Machine-learning estimates, not calculations

1. Ca(111) on ZrSi2(001) (C49 structure): ML-r²SCAN+rVV10 (remark: this method has passed no lab check, and failed one on pairs that react) work of separation 1.9 J/m²